Machine-learning estimates, not calculations

Q: What does surrogate HSE give for the Sc_In-Ag_In complex in bixbyite indium sesquioxide (No. 206)?
A: The binding energy (positive if they attract) (Fermi level at the host's own trapped hole's level) is 0.07 eV.